Machine-learning estimates, not calculations

Q: What does ML-predicted r2SCAN give for In diffusing interstitially in hafnium(IV) oxide [Pca21, #29] (polar orthorhombic, triply positive)?
A: The migration barrier is 2.14 eV.

Q: What does surrogate HSE06 give for the Mo–Mo complex (Mo_{Si}–Mo_{Si}) in disilicon dinitride oxide [Cmc21, #36] (remark: shallow levels aren't counted)?
A: The (+/0) donor level above the valence band is 2.44 eV.

Task: estimate the ML-HSE06 result for the N–K complex (N_{i}–K_{i}) in gallium mononitride.
Answer: pairing energy (K_{i} (q = +1) + N_{i} (q = -1) -> (K_{i}–N_{i}) (q = 0), energy cost of separating the pair) 1.2 eV

Q: What does surrogate HSE06 give for the Ca–Be complex (Ca_{Si}–Be_{Si}) in α-quartz silicon(IV) oxide [P3221, #154] (remark: shallow levels aren't counted)?
A: The (+/0) donor level above the valence band is 1.12 eV.

Q: What does ML-HSE06 give for the Ti–Ag complex (Ti_{La}–Ag_{La}) in A-lanthanum sesquioxide?
A: The pairing energy (Ag_{La} (q = +1) + Ti_{La} (q = +1) -> (Ag_{La}–Ti_{La}) (q = +2), energy cost of separating the pair) is 0.35 eV.

Task: estimate the estimated HSE06 result for the Te–La complex (Te_{O}–La_{Al}) in θ-aluminum(III) oxide [C2/m, #12].
Answer: pairing energy (neutral defects, energy cost of separating the pair) 0.47 eV

Task: estimate the ML-HSE06 result for B on Si's site next to interstitial N in 4H-SiC [P63mc].
Answer: pairing energy (E_F = E_v + E_g/2, energy cost of separating the pair) 1.66 eV

Task: estimate the ML-estimated HSE06 result for Ga on Sc's site next to interstitial K in cubic Sc2O3 [Ia-3].
Answer: pairing energy (Ga_{Sc} (q = +1) + K_{i} (q = +1) -> (Ga_{Sc}–K_{i}) (q = +2), energy cost of separating the pair) 0.21 eV

Task: estimate the ML-estimated HSE06 result for the F–S complex (F_{i}–S_{O}) in indium gallium zinc oxide [P2/m, #10] (ordered alloy) (remark: shallow levels aren't counted).
Answer: (4+/3+) transition level below the conduction band 2.88 eV

Q: What does ML-estimated HSE06 give for Sc on Al's site next to interstitial H in zinc-blende AlAs [F-43m]?
A: The pairing energy (Sc_{Al} (q = 0) + H_{i} (q = -1) -> (Sc_{Al}–H_{i}) (q = -1), energy cost of separating the pair) is 0.28 eV.

Q: What does estimated HSE06 give for P on Ce's site next to Zr on Ce's site in ceria (CeO2) [Fm-3m] (remark: shallow levels aren't counted)?
A: The (3+/2+) triple donor level above the valence band is 0.42 eV.

Task: estimate the ML-r2SCAN result for Si migration by the interstitial mechanism in Ga2O3 [C2/m] (β-phase, charge 0).
Answer: migration barrier 0.84 eV

Q: What does ML-predicted HSE06 give for the C–S complex (C_{i}–S_{As}) in gallium monoarsenide (remark: shallow levels aren't counted)?
A: The (+/0) donor level above the valence band is 0.65 eV.

Task: estimate the ML-estimated HSE06 result for the F–Cr complex (F_{i}–Cr_{i}) in elemental silicon.
Answer: pairing energy (Cr_{i} (q = +1) + F_{i} (q = +1) -> (Cr_{i}–F_{i}) (q = +2), energy cost of separating the pair) -0.07 eV

Q: What does estimated HSE06 give for the C–Be complex (C_{Si}–Be_{Hf}) in hafnium(IV) silicate [I41/amd, #141] (remark: shallow levels aren't counted)?
A: The (−/2−) double acceptor level above the valence band is 2.1 eV.

Task: estimate the ML-predicted HSE06 result for the Sb–La complex (Sb_{B}–La_{B}) in c-boron nitride (remark: shallow levels aren't counted).
Answer: (2+/+) double donor level below the conduction band 2.05 eV